Estimated by a model fitted to DFT

[ML-predicted HSE06] α-quartz GeO2 (space group P3121), Si-on-O substitution and Ba on the Ge sublattice side by side: pair binding energy (Ba_Ge(-2) + Si_O(0) → Ba_Ge–Si_O(-2)) = 1.44 eV
[ML-HSE06] low quartz (SiO2), Ga_Si-C_i pair: binding energy (positive if they attract) (Ga_Si(-1) + C_i(+1) → Ga_Si–C_i(0)) = 1.67 eV
[ML-predicted HSE06] alpha-SnO, complex of Ag replacing a Sn atom and a vacant Sn site: binding energy of the -1 complex = 1.03 eV
[surrogate HSE06] wurtzite ZnO, interstitial Cu next to interstitial Mn (remark: shallow levels aren't counted): transition level above valence band (+1/0) = 2.41 eV
[ML-estimated HSE06] InP (space group F-43m), migration of interstitial S, zinc-blende, charge +2: migration barrier = 1.38 eV
[surrogate HSE06] α-Al2O3 (space group R-3c), Ga_Al-Cl_i complex (remark: shallow levels aren't counted): transition level below conduction band (+2/+1) = 7.6 eV
[ML-predicted HSE06] 4H-SiC (space group P63mc), complex of substitutional arsenic on the carbon sublattice and a Be_Si substitution (remark: shallow levels aren't counted): transition level for +1/0 relative to the VBM = 0.24 eV
[surrogate HSE06] HfO2 (space group Pca21), substitutional Ta on the Hf site with Sn occupying one Hf site as its nearest neighbour (remark: shallow levels aren't counted): E(-4/-5) − E_VBM = 5.55 eV
[estimated HSE06] diamond cubic Si (space group Fd-3m), interstitial Cl next to interstitial vanadium (V, which isn't a vacancy): pairing energy for Cl_i^1+ + vanadium_i^1+ ⇌ (Cl_i–vanadium_i)^2+ (energy cost of separating the pair) = 0.53 eV
[estimated HSE06] C-type Y2O3, Ge occupying one Y site as a nearest neighbour of W substituting for Y (remark: shallow levels aren't counted): transition level below conduction band (-1/-2) = 0.8 eV
[ML-predicted HSE06] In0.5Ga0.5As, with In and Ga in alternate (001) planes (the real alloy is mostly random), Ba-on-Ga substitution immediately neighbouring a single Fe atom replacing Ga (remark: shallow levels aren't counted): location of ε(+1/0) above the valence band edge = 0.13 eV
[surrogate HSE06] HfZrO4 (space group Pc), 1NN complex of a single W atom replacing Hf with an interstitial Cr atom, an ordered alloy: association energy for W_Hf(+1) + Cr_i(+1) → W_Hf–Cr_i(+2) = 0.57 eV
[ML-predicted HSE06] cuprite Cu2O, interstitial H beside substitutional Li on the Cu sublattice: binding energy (positive if they attract) (Fermi level at the conduction band's bottom) = 0.21 eV
[ML-estimated HSE06] rutile SnO2 (space group P42/mnm), nearest-neighbor pair of a Zn atom occupying a Sn site and Mg substituting for Sn (remark: shallow levels aren't counted): location of ε(-2/-3) above the valence band edge = 2.18 eV
[ML-HSE06] zinc-blende GaAs, interstitial Li atom adjacent to K at a site normally held by Ga (remark: shallow levels aren't counted): transition level below conduction band (0/-1) = 1.08 eV
[ML-predicted HSE06] MgO (space group Fm-3m), phosphorus substituting for magnesium next to a carbon interstitial (remark: shallow levels aren't counted): -1/-2 level, VBM-referenced = 5.9 eV
[ML-estimated r2SCAN] CaF2 (space group Fm-3m), hafnium migration by the interstitial mechanism, fluorite-type, charge +4: migration barrier = 3.06 eV
[ML-HSE06] crystalline InGaZnO4, with Ga and Zn ordered in rows, 1NN complex of the Si-on-Zn substitution with Sn substituting for Ga: neutral-state association energy = -0.59 eV
[ML-HSE06] wurtzite AlN, complex of an In_Al substitution and La in place of one Al atom: binding energy at E_F = mid-gap = -0.07 eV
[ML-estimated HSE06] baddeleyite (ZrO2), nearest-neighbor pair of tungsten substituting for zirconium and indium replacing a zirconium atom (remark: shallow levels aren't counted): position of the -1/-2 level above the VBM = 5 eV
[ML-predicted HSE06] beta-Si3N4 (space group P63/m), carbon on the nitrogen site next to phosphorus replacing a nitrogen atom: binding energy for C_N(+1) + P_N(+2) → C_N–P_N(+3) = 0.77 eV
[ML-estimated HSE06] wurtzite GaN, Ca on Ga's site next to Y on Ga's site (remark: shallow levels aren't counted): transition level for +1/0 relative to the VBM = 0.11 eV
[ML-predicted r2SCAN] Sc2O3, C on the O site paired with a O vacancy in charge state -2, bixbyite: energy barrier for diffusion (excluding formation) = 2.99 eV
[surrogate HSE06] C, O interstitial with charge +2, diamond-cubic: migration barrier = 4.13 eV
[surrogate HSE06] anatase TiO2 (space group I41/amd), Li_Ti substitutional defect next to a single Li atom replacing Ti (remark: shallow levels aren't counted): +1/0 thermodynamic level (from VBM) = 0.96 eV
[ML-predicted r2SCAN] zircon-type hafnium silicate (space group I41/amd), interstitial vanadium diffusion, net charge 0: migration barrier = 0.91 eV
[ML-HSE06] SiGe, ordered as zinc blende (the real alloy is random), Bi substituting for Si paired with substitutional N on the Ge sublattice: binding energy (positive if they attract) (Bi_Si(+1) + N_Ge(-1) → Bi_Si–N_Ge(0)) = 1.52 eV
[ML-HSE06] bixbyite In2O3, niobium on the indium site paired with a Li_i interstitial: binding energy evaluated at mid-gap = -0.61 eV
[ML-predicted HSE06] rhombohedral perovskite LaAlO3, In_Al-Ti_Al pair (remark: shallow levels aren't counted): +1/0 level relative to the VBM = 4.05 eV
[ML-HSE06] zinc-blende ZnSe, substitutional Si on the Se sublattice diffusing with a Se vacancy with charge -2: migration barrier = 2.47 eV